{"compound": "Pd₃Mg₂Y₃(0 2 3)", "space_group": "Cmcm", "method": "ML-r²SCAN", "energy of fluorine adsorption with the regularized-restored SCAN (r²SCAN) functional [eV]": -3.2}
{"compound": "PdNpSe₃I₆Cl₉", "space_group": "R3̄", "method": "ML-r2SCAN+rVV10", "hole eff. mass [m_e]": 6}
{"compound": "Pd₉CoMg₂", "space_group": "P4/mmm", "method": "ML-r²SCAN", "shear modulus G [GPa]": 50}
{"compound": "Co₃MgSr₄As₄O₂₄", "space_group": "R3", "method": "ML-r2SCAN+U", "compression modulus [GPa]": 95}
{"compound": "BaAg₂ (011) covered by HfMo₂ (111)", "method": "ML-r2SCAN+rVV10", "remark": "this method failed a lab check", "work per unit area to separate the interface into two free surfaces [J m-2]": 2.3}
{"compound": "PdZrY₃F₅", "space_group": "Pm3̄m", "method": "ML-r2SCAN+rVV10", "formation energy per atom [eV per atom]": -3.0}
{"compound": "BaCoPaO5", "space_group": "C2/c", "method": "ML-r2SCAN+U", "hole eff. mass [m_e]": 4}
{"compound": "InY₂Ba₃NaN₂O₅(1 1 6)", "space_group": "I4̄m2", "method": "ML-r²SCAN", "IP [eV]": 2.7}
{"compound": "Mo₅Si₃ on top of ZnO (0001̄)", "method": "ML-r2SCAN with HSE06 band edges", "remark": "this method failed a lab check", "Schottky barrier Φ_n [eV]": -0.1}
{"compound": "Ca₃B₂O₆", "space_group": "Cmcm", "method": "ML-r²SCAN", "estimated E_g [eV]": 5.1}
{"compound": "Ta₄Ba₃O₁₂", "space_group": "P4/mmm", "system": "V_O⁰, O-rich", "method": "ML-r²SCAN", "E_form [eV]": 6.8}
{"compound": "Zn₂SrAs₃P", "space_group": "Pc", "method": "ML-GW (G0W0 from HSE06)", "estimated E_g [eV]": 1.3}
{"compound": "Ca₂Sb(0 0 1)", "space_group": "Pnma", "method": "ML-r2SCAN+rVV10", "electron work function [eV]": 2.8}
{"compound": "amorphous Fe76Ta24 oxynitride with 40% N", "method": "ML-r2SCAN with HSE06's shift", "remark": "a learned potential made the glass; this method failed a lab check", "estimated Tauc bandgap E_g [eV]": 3.1}
{"compound": "Zn₂Cd₂Ac", "space_group": "I4/mmm", "method": "ML-r²SCAN", "shear modulus G [GPa]": 27}
{"compound": "MgBeSiO4", "space_group": "Pnma", "system": "temperature: 300", "method": "ML-r²SCAN", "isotopically pure average lattice thermal conductivity at 300 K (r2SCAN, BTE) [W/m·K]": 23}
{"compound": "Rb₂O (100)/Th₃N₄ (0001) interface", "method": "ML-r2SCAN+rVV10 with HSE06 band edges", "barrier height for holes going from the film to the substrate [eV]": 1.4}
{"compound": "MnIr (110) on top of MgI₂ (011̄1), fit 4", "method": "ML-r2SCAN+rVV10 with HSE06 band edges", "remark": "this method failed a lab check", "Schottky barrier Φ_n [eV]": 1.9}
{"compound": "KTb5S8", "space_group": "I-4", "method": "ML-r2SCAN+rVV10", "m_e* [m_e]": 0.8}
{"compound": "Al₀.₆₂Hf₀.₃₈O₁.₅₆₆N₀.₀₈₂ glass", "method": "ML-r2SCAN+rVV10", "remark": "a learned potential made the glass", "mass density ρ_m [g cm⁻³]": 6.1}
{"compound": "SnTe (110) covered by AlP (110), fit 2", "method": "ML-r2SCAN+rVV10", "remark": "this method failed a lab check", "work per unit area to separate the interface into two free surfaces [J m-2]": 0.5}
{"compound": "Zr", "space_group": "P6/mmm", "system": "Ru at infinite dilution", "method": "ML-r²SCAN", "solution energy relative to the elemental solute [eV]": 0.3}
{"compound": "InGaAs (87.5% In)/Al₀.₈₇₅Ga₀.₁₂₅As₀.₁₈₇₅Sb₀.₈₁₂₅ interface (substrate: In₀.₆₂₅Al₀.₃₇₅As(001))", "method": "ML-HSE06+SOC", "remark": "this method failed a lab check", "barrier height for holes going from the first layer to the second layer [eV]": -0.2}
{"compound": "AlPO₄ (101̄2) (berlinite type) covered by Be (0001)", "method": "ML-r2SCAN+rVV10 with HSE06 band edges", "Schottky barrier Φ_n [eV]": 3.1}
{"compound": "BiAg₄Mg", "space_group": "C2/m", "method": "ML-r²SCAN", "shear modulus G [GPa]": 17}
{"compound": "PdTe₂Se₄", "space_group": "Cmmm", "system": "V_Pd⁰, Pd-rich", "method": "ML-r2SCAN+rVV10", "E_form [eV]": 1.6}
{"compound": "TaSn₂ on top of 3C-SiC (100)", "method": "ML-r2SCAN with HSE06 band edges", "remark": "this method failed a lab check", "Schottky barrier Φ_n [eV]": 0.4}
{"compound": "CuTe (001) on top of BaSrTi₂O₆ (100) [perovskite (110)]", "method": "ML-r2SCAN+rVV10 with HSE06 band edges", "remark": "this method failed a lab check", "Schottky barrier Φ_n [eV]": 1.1}
{"compound": "ferroelectric orthorhombic HfO₂ (100)/GdVO₄ (110) interface", "method": "ML-r2SCAN+rVV10 with HSE06 band edges", "remark": "4f levels left out", "barrier height for holes going from the film to the substrate [eV]": 0.3}
{"compound": "RuNb₃B₇(0 0 1)", "space_group": "Cmcm", "method": "an ML model of the study of adsorption in HSE06+D4 (starting from r2SCAN's structures)", "ΔE_ads of N (HSE06-D4) [eV]": -1.3}
{"compound": "BaSrTlFrF₆", "space_group": "Cmcm", "method": "ML-PBE0", "estimated E_g [eV]": 6.3}
{"compound": "Au2Ba2GeGa", "space_group": "P4mm", "method": "ML-r²SCAN", "estimated E_g [eV]": 0.0}